Surrogate-model predictions

| Compound | Method | Remark | W_sep [J/m²] |
|---|---|---|---|
| TiH2(101)/CoSn2(110) interface | estimated r²SCAN+rVV10 | - | 1.49 |
| berlinite-type GaPO4(01−12) covered by Li(110) | estimated r²SCAN+rVV10 | this method failed a lab check: a work of adhesion's change between two substrates | 2.36 |
| P-6m2 TaN(10-10) on Ia-3 Lu2O3(100) | estimated r²SCAN+rVV10 | this method failed a lab check: work of separation | 1.38 |
| Pnma SrSnO3(001) on Pnma LaGaO3(100) | estimated r²SCAN+rVV10 | - | 3.06 |